Surrogate-model predictions

Task: estimate the ML-DFT-HSE06 result for the ($\mathrm{Al_{C}}$–$\mathrm{Te_{C}}$) defect complex in C in No. 227 (remark: shallow levels aren't counted).
Answer: transition level above valence band (+1/0) 4.21 eV

Task: estimate the ML-DFT-HSE06 result for interstitial Ge diffusion in bixbyite Sc$_2$O$_3$ (doubly positive).
Answer: migration barrier 1.68 eV

Task: estimate the ML-estimated DFT-HSE06 result for the ($\mathrm{Mg_{Sr}}$–$\mathrm{Ta_{Sr}}$) defect complex in antiferrodistortive SrTiO$_3$.
Answer: binding energy (positive if they attract) (Mg_Sr(0) + Ta_Sr(+2) → Mg_Sr–Ta_Sr(+2)) 0.02 eV

Task: estimate the ML-predicted DFT-HSE06 result for the ($\mathrm{S_{O}}$–$\mathrm{Be_{i}}$) defect complex in α-Al$_2$O$_3$.
Answer: binding energy (positive if they attract) (Fermi level at the valence band's top) -2.02 eV

Task: estimate the ML-estimated DFT-HSE06 result for the ($\mathrm{Y_{W}}$–$\mathrm{Cr_{i}}$) defect complex in tungstenite (WS$_2$) in No. 194 (remark: shallow levels aren't counted).
Answer: transition level above valence band (+1/0) 0.19 eV

Task: estimate the ML-predicted DFT-HSE06 result for the ($\mathrm{Sb_{Ga}}$–$\mathrm{Ga_{i}}$) defect complex in wurtzite GaN in No. 186.
Answer: binding energy (positive if they attract) (Sb_Ga(+2) + Ga_i(+1) + e⁻ → Sb_Ga–Ga_i(+2)) -0.22 eV

Q: What does ML-predicted DFT-HSE06 give for the ($\mathrm{Fe_{i}}$–$\mathrm{K_{i}}$) defect complex in bixbyite In$_2$O$_3$ in No. 206?
A: The binding energy (positive if they attract) (between neutral defects) is 0.13 eV.

Q: What does estimated DFT-HSE06 give for the ($\mathrm{Na_{Si}}$–$\mathrm{Te_{O}}$) defect complex in quartz (SiO$_2$) in No. 154?
A: The binding energy (positive if they attract) (Na_Si(-1) + Te_O(0) → Na_Si–Te_O(-1)) is 5.16 eV.

Q: What does ML-estimated DFT-HSE06 give for As on Te's site next to F on Te's site in zinc-blende CdTe in F-43m?
A: The binding energy (positive if they attract) (Fermi level at the conduction band's bottom) is 0.35 eV.

Q: What does ML-predicted DFT-HSE06 give for the ($\mathrm{Be_{Sn}}$–$\mathrm{N_{O}}$) defect complex in rutile SnO$_2$ in No. 136 (remark: shallow levels aren't counted)?
A: The transition level above valence band (+3/+2) is 1.16 eV.

Task: estimate the surrogate DFT-HSE06 result for the ($\mathrm{In_{Mo}}$–$\mathrm{Sn_{Mo}}$) defect complex in 2H-MoS$_2$ in No. 194.
Answer: binding energy (positive if they attract) (In_Mo(-1) + Sn_Mo(-1) → In_Mo–Sn_Mo(-2)) -0.12 eV

Task: estimate the surrogate DFT-HSE06 result for the ($\mathrm{P_{Hf}}$–$\mathrm{Hf_{i}}$) defect complex in HfZrO$_4$ in No. 7 (ordered alloy) (remark: shallow levels aren't counted).
Answer: transition level above valence band (+5/+3) 3.14 eV

Q: What does ML-predicted DFT-HSE06 give for the ($\mathrm{B_{Si}}$–$\mathrm{Sn_{Si}}$) defect complex in zinc-blende SiC (remark: shallow levels aren't counted)?
A: The transition level above valence band (0/-1) is 0.48 eV.

Task: estimate the ML-estimated DFT-HSE06 result for the ($\mathrm{Bi_{Si}}$–$\mathrm{Mn_{i}}$) defect complex in diamond cubic Si in No. 227.
Answer: binding energy (positive if they attract) (Bi_Si(0) + Mn_i(0) → Bi_Si–Mn_i(0)) 0.44 eV

Task: estimate the estimated DFT-r2SCAN result for interstitial C diffusion in β-Si$_3$N$_4$ (net charge 0).
Answer: migration barrier 1.11 eV

Q: What does surrogate DFT-HSE06 give for the ($\mathrm{Al_{Hf}}$–$\mathrm{K_{Si}}$) defect complex in zircon-type HfSiO$_4$ (remark: shallow levels aren't counted)?
A: The transition level above valence band (-3/-4) is 3.7 eV.